Formula  Space group  Case  Method  Remark  Result
SiC9  Pnnm  -  ML-r2SCAN+rVV10  -  formation energy 0.17 eV per atom
monoclinic O6 Sc2 Sn1 Ti1  P2_1/m, monoclinic  (011) facet  ML-r2SCAN+rVV10  -  surface energy 0.94 J/m²
CdS0.5625Te0.4375/InAs0.75Sb0.25 heterojunction (substrate: InP(110))  -  -  ML-HSE06 + SOC  this method failed a lab check  electron barrier from the first layer into the second -0.30 eV
a-SiO2/(Rb,Al)Ox/a-HfO2 (Rb:Al = 75:25 in the interlayer)  -  -  ML-r2SCAN  a learned potential made the glass; this method failed a lab check; the HfO2 is largely crystalline  threshold shift -1.631 V